Compound & Method & Remark & Work of separation per unit area [J m⁻²] \\
\hline
KMgF3(100)/Ba2CaWO6(001) & ML-r2SCAN+rVV10 & this method failed a lab check & 1.77 \\